Approximate values: calculated results with some random noise added.

The approximate HSE number for the metastable (-/2-) defect level below the bottom of the conduction band of a defect pair of a vacant Al site and C substituting for N in wurtzite aluminium nitride (P6₃mc) (remark: C_N–v_Al can rearrange into a lower defect) is about 3.47 eV.
In this work, the binding energy E_b (isolated defects minus complex) for neutral pair from neutral constituents for a defect pair of Ti substituting for Mo and Cl substituting for S in 2H-moly disulfide at the approximate HSE level is about 1.69 eV.
Property: free energy of grain boundary segregation; system: Ti alloyed with Cd (T = 900 K); approximate r²SCAN value: about -0.18 eV.
This section concerns a defect pair of a vacant Zr site and Cl substituting for O in monoclinic zirconium(IV) oxide (remark: Cl_O–v_Zr(0) can rearrange into a lower defect; the host may rearrange around Cl_O–v_Zr(0); Cl_O–v_Zr can rearrange into a lower defect; the host may rearrange around v_Zr(0); v_Zr can rearrange into a lower defect), whose binding energy E_b (isolated defects minus complex) for neutral pair from neutral constituents in approximate HSE is about 4.7 eV.
We consider the Ta–vacancy pair moving on the Ni sublattice in cubic nickel (Ni) (Fm-3m, fcc), for which the approximate r²SCAN Q_d is about 2.87 eV.
For Si hopping between interstitial positions in orthorhombic hafnium(IV) oxide (HfO₂) (Pca2₁, polar orthorhombic, q=0), the diffusion barrier in the (0 1 0) plane (upper limit) at the approximate r²SCAN level of theory is 1.49 eV.
